crystal & space group & method & remark & result \\
\hline
YSi (010) (Cmcm)/NdBO3 (101) (Pnma) contact & - & ML-r2SCAN+rVV10 with HSE06 band edges & this method failed a lab check; 4f levels left out & electron barrier 1.39 eV \\
KYPb6O8 & Pm-3 & ML-HSE06 with spin-orbit coupling & - & predicted band gap 2.43 eV \\
Sr5Li4SN10 & Cmcm & ML-GW (G0W0@r2SCAN) & - & predicted band gap 1.98 eV \\
PbTiO3/CaZrO3 heterojunction, coherently strained to (001)-oriented K0.5Ag0.5Ta0.75Sb0.25O3 & - & an ML model of a dielectric-dependent hybrid with spin–orbit coupling & this method failed a lab check & hole barrier from the first layer into the second 1.51 eV \\